Machine-learning estimates, not calculations

{"compound": "W(110) on Y-ended YB2(11−21) (aluminium diboride structure)", "method": "ML-predicted r²SCAN+rVV10", "remark": "this method has passed no lab check, and failed one on pairs that react", "W_sep [J/m²]": 2.39}
{"compound": "Pm-3m PrB6(111) on Fm-3m NaBr(100)", "method": "ML-predicted r²SCAN+rVV10", "remark": "this method failed a lab check: work of separation", "W_sep [J/m²]": 0.34}
{"compound": "ZnTe(100) [F-43m] on top of Cu2ZnGeTe4(100) [I-4]", "method": "ML-predicted r²SCAN+rVV10", "W_sep [J/m²]": 1.23}
{"compound": "Pm-3m CoGa(110) on Cmcm Hf3AlN(001)", "method": "ML-predicted r²SCAN+rVV10", "W_sep [J/m²]": 3.37}
{"compound": "Pd3S(001) [Cmcm] on top of HfSiS(001) [P4/nmm]", "method": "ML-predicted r²SCAN+rVV10", "W_sep [J/m²]": 1.21}
{"compound": "BiTi8O7(010) [Cmmm] on top of BaTe3(100) [P-421m]", "method": "ML-predicted r²SCAN+rVV10", "remark": "this method failed a lab check: work of separation", "W_sep [J/m²]": 1.17}
{"compound": "RuO2(100) [P42/mnm] on top of CuAl2(211) [I4/mcm]", "method": "ML-predicted r²SCAN+rVV10", "W_sep [J/m²]": 3.75}
{"compound": "Pt2Ge(11-21) [P-62m] on top of ZrIr3(111) [Pm-3m]", "method": "ML-predicted r²SCAN+rVV10", "W_sep [J/m²]": 3.76}
{"compound": "ThP(100) [Fm-3m] on top of CuMnAs(001) [P4/nmm]", "method": "ML-predicted r²SCAN+rVV10", "W_sep [J/m²]": 2.24}
{"compound": "Fe(110) [Im-3m] on top of PrScO3(100) [Pnma]", "method": "ML-predicted r²SCAN+rVV10", "remark": "this method failed a lab check: work of separation", "W_sep [J/m²]": 1.91}
{"compound": "Pnma GdAlO3(110) on P21/c La2Si2O7(001)", "method": "ML-predicted r²SCAN+rVV10", "W_sep [J/m²]": 2.08}
{"compound": "Pa-3 PdSb2(110) on Fm-3m Rh(111)", "method": "ML-predicted r²SCAN+rVV10", "W_sep [J/m²]": 2.92}
{"compound": "Re(10-11) [P63/mmc] on top of W(110) [Pm-3n]", "method": "ML-predicted r²SCAN+rVV10", "W_sep [J/m²]": 6.01}
{"compound": "CuAu(110) [P4/mmm] on top of BP(110) [F-43m]", "method": "ML-predicted r²SCAN+rVV10", "remark": "this method failed a lab check: work of separation", "W_sep [J/m²]": 2.14}
{"compound": "YAg(100) [Pm-3m] on top of LuN(100) [Fm-3m]", "method": "ML-predicted r²SCAN+rVV10", "remark": "this method failed a lab check: work of separation", "W_sep [J/m²]": 1.6}
{"compound": "Al(111) [Fm-3m] on top of TaNi3(010) [Pmmn]", "method": "ML-predicted r²SCAN+rVV10", "W_sep [J/m²]": 4.41}